Approximate values from a learned model for real and hypothetical materials (not calculations)

Compound; Functional; GB segregation free energy [eV]
Ti host with Ta solute at T = 650 K; ML-r2SCAN; -0.21